crystal  symmetry  system  theory  WF [eV]
Y3NiSn2  Pnma  (210) surface  ML-r2SCAN+rVV10  3.73